Neural-network predictions for materials that may not exist

K3Th2NpC6 [I-4m2] by ML-HSE => estimated band gap 0.07 eV